# Predictions of a model fitted to DFT for known or invented materials (not first-principles results)

[ML-r2SCAN with HSE06 band edges] Ca2ThSi8O20 [I422], Al on Si's site, in the growth that favours it most (remark: further charges may be stable): defect formation energy at mid-gap = 0.32 eV
[an ML model of the study of a defect (r2SCAN+rVV10, against HSE06's band edges)] Bi4As2S3 [P-3m1, #164], H_i defect (remark: further charges may be stable): defect formation enthalpy at mid-gap E_F under the growth conditions most favourable to the defect = 0.52 eV
[ML-r2SCAN with HSE06 band edges] Ag2TlPS4 [I-4], S vacancy, in the growth that favours it most (remark: further charges may be stable): defect formation energy at mid-gap = 1.06 eV
[ML-r2SCAN with HSE06 band edges] CdPtO2(OH)2 [P21/c], interstitial O, in the growth that favours it most (remark: further charges may be stable): defect formation energy at mid-gap = 2.65 eV
[ML-r2SCAN+rVV10 with HSE06 band edges] ErScSeS2 [Pnma], S on Er's site, in the growth that favours it most (remark: further charges may be stable): defect formation energy at mid-gap = 1.74 eV
[ML-r2SCAN+rVV10 with HSE06 band edges] RbCdCl3 [Pnma, #62], S_Cl defect, growth conditions giving the lowest defect formation energy (remark: further charges may be stable): defect formation energy at mid-gap = 0.91 eV
[ML-r2SCAN+rVV10 with HSE06 band edges] Be3InPS3 [R3m, #160], In_P defect, growth conditions giving the lowest defect formation energy (remark: further charges may be stable): defect formation energy at mid-gap = 2.40 eV
[an ML model of the study of a defect (r2SCAN, against HSE06's band edges, with one trapped carrier's self-interaction removed)] B7H13C7N3O [P4mm, #99], K_H defect (remark: further charges may be stable): defect formation enthalpy at mid-gap E_F under the growth conditions most favourable to the defect = 3.26 eV
[ML-r2SCAN with HSE06 band edges] KNaCaNbAs3 [Pnma, #62], V_K defect, growth conditions giving the lowest defect formation energy (remark: further charges may be stable): defect formation energy at mid-gap = 0.71 eV
[an ML model of the study of a defect (r2SCAN+rVV10, against HSE06's band edges)] Ag2InGaTe2Se2 [C2, #5], F_i defect (remark: further charges may be stable): defect formation enthalpy at mid-gap E_F under the growth conditions most favourable to the defect = 0.86 eV
[ML-r2SCAN with HSE06 band edges] CsCr3S3 [Cmc21, #36], S_Cs defect, growth conditions giving the lowest defect formation energy (remark: further charges may be stable): defect formation energy at mid-gap = 1.46 eV
[ML-r2SCAN with HSE06 band edges] AgBS2 [I-42d, #122], S_i defect, growth conditions giving the lowest defect formation energy (remark: further charges may be stable): defect formation energy at mid-gap = 2.59 eV